Surrogate-model predictions for real and hypothetical materials.

compound  space group  case  theory  remark  result
Co5SiSb3Pd3Rh4  Pm, #6  -  ML-r²SCAN  -  modulus of rigidity 53 GPa
P63/mmc Ti2AlN(0001) on P-3m1 MgO2H2(0001)  -  -  ML-r²SCAN+rVV10 with HSE06 band edges  this method failed a lab check  n-type SBH 2.88 eV
S3Sn  Pm-3m, #221  (110) surface  ML-GGA-PBEsol  -  vacuum work function 5.18 eV
Mg3Sc6In4Ge3P8  R3m, #160  -  ML-r²SCAN+rVV10  -  K0 76 GPa